According to ML-DFT-HSE06, the (001) surface of Cu4InGa11As8S8 in P-4m2 (from the bulk band edges) has an ionization energy of 5.48 eV.

According to ML-DFT-HSE06, the (105) surface of Fr2PtH4 in I4/mmm (from the bulk band edges) has an ionization energy of 4.73 eV.

At the ML-DFT-HSE06 level, the (010) surface of Cs2KInBi2 in Ibam (from the bulk band edges) shows an ionization energy of 2.37 eV.

According to ML-DFT-r2SCAN, the (010) CsAsO3 surface in P-1 (from the bulk band edges) has an ionization energy of 6.23 eV.

According to ML-r2SCAN+U, the (012) Fe3N2O8 surface in P21/c (from the bulk band edges) has an ionization energy of 6.14 eV.

According to ML-DFT-r2SCAN, the (110) La3AlO6 surface in Cmc21 (from the bulk band edges) has an ionization energy of 4.90 eV.

At the ML-DFT-HSE06 level, the (201) InCrZrS4 surface in C2/m (from the bulk band edges) shows an ionization energy of 5.30 eV.

At the ML-DFT-r2SCAN level, the (010) Ba2YAsO5 surface in P21/c (from the bulk band edges) shows an ionization energy of 4.30 eV.

At the ML-DFT-HSE06 level, the (001) surface of La2Te2BrCl in Pnma (from the bulk band edges) shows an ionization energy of 5.70 eV.

According to ML-DFT-HSE06, the (001) Ba7In2O6I8 surface in C2/m (from the bulk band edges) has an ionization energy of 6.31 eV.

According to ML-DFT-HSE06, a (001) slab of NaFePO4 (sodium iron phosphate) in Pna21 (from the bulk band edges) has an ionization energy of 5.16 eV.

At the ML-DFT-HSE06 level, the (010) BaGeIrO6 surface in C2/c (from the bulk band edges) shows an ionization energy of 6.39 eV.

At the ML-DFT-HSE06 level, the (001) surface of KBaBiWO6 in Cm (from the bulk band edges) shows an ionization energy of 4.45 eV.

At the ML-r2SCAN+U level, the (110) NbVO4 surface in C2/m (from the bulk band edges) shows an ionization energy of 5.32 eV.

According to ML-DFT-HSE06, a (100) slab of InVO4 (indium vanadate) in I-4 (from the bulk band edges) has an ionization energy of 9.61 eV.

According to ML-DFT-HSE06, the (103) Li3Ni2RuO6 surface in Fddd (from the bulk band edges) has an ionization energy of 6.07 eV.

At the ML-DFT-r2SCAN level, a (10-11) slab of Ga2O3 (gallium(III) oxide) in R-3c (from the bulk band edges) shows an ionization energy of 8.49 eV.

At the ML-r2SCAN+rVV10 level, the (100) Ba(OH)F surface in Pnma (from the bulk band edges) shows an ionization energy of 5.59 eV.

According to ML-DFT-HSE06, the (20-1) surface of Cu3VO5 in C2/m (from the bulk band edges) has an ionization energy of 6.47 eV.

At the ML-DFT-HSE06 level, a (100) slab of RhP2 (rhodium diphosphide) in P21/c (from the bulk band edges) shows an ionization energy of 5.50 eV.

At the ML-DFT-HSE06 level, the (101) surface of AuIrF6 in P-1 (from the bulk band edges) shows an ionization energy of 8.50 eV.

According to ML-DFT-HSE06, the (001) Rb3AlGe2O7 surface in C2/c (from the bulk band edges) has an ionization energy of 6.45 eV.

According to ML-DFT-r2SCAN, the (110) Na3In(PO4)2 surface in C2/m (from the bulk band edges) has an ionization energy of 6.57 eV.

According to ML-DFT-r2SCAN, the (100) RbMgBO3 surface in P21/c (from the bulk band edges) has an ionization energy of 5.02 eV.

According to ML-DFT-HSE06, the (010) TlInGa2Ag2S7 surface in P-1 (from the bulk band edges) has an ionization energy of 6.47 eV.

According to ML-DFT-r2SCAN, the (001) Sr3Sc2MoO9 surface in C2/m (from the bulk band edges) has an ionization energy of 4.58 eV.

According to ML-DFT-HSE06, the (2-1-12) TlScHf2S6 surface in P-31m (from the bulk band edges) has an ionization energy of 6.12 eV.

At the ML-r2SCAN+U level, the (110) CsCe(CO3)2 surface in C2/c (from the bulk band edges) shows an ionization energy of 4.40 eV.

According to ML-DFT-HSE06, the (10-11) Co2Ge3O9 surface in P63/m (from the bulk band edges) has an ionization energy of 8.56 eV.

At the ML-DFT-r2SCAN level, the (11-20) Sr2ScSbO6 surface in R-3 (from the bulk band edges) shows an ionization energy of 6.76 eV.

According to ML-DFT-r2SCAN, the (100) Sr2CoTa3O11 surface in Immm (from the bulk band edges) has an ionization energy of 6.16 eV.

At the ML-r2SCAN+rVV10 level, the (100) SrHgMo2O8 surface in I-4 (from the bulk band edges) shows an ionization energy of 7.64 eV.